Task: estimate the ML-DFT-r2SCAN result for intermetallic Y5Zn12Sn4Au (space group I-4, #82).
Answer: mean interband ε2 from 800 to 2500 nm 38.7

Task: estimate the ML-DFT-r2SCAN result for Hf3Ti2SiSn6 (space group Cmmm, #65).
Answer: mean interband ε2 from 800 to 2500 nm 35.8